# Estimates from a network trained on simulations (not first-principles results)

[ML-r2SCAN+rVV10] SmSF(001) (P4/nmm) on a K2MgH4(001) (I4/mmm) substrate (remark: this method failed a lab check): interface separation energy = 0.27 J m⁻²
[ML-r2SCAN] SiBi2B2As4C3S6 in P-1: electronic contribution to the dielectric constant = 8.2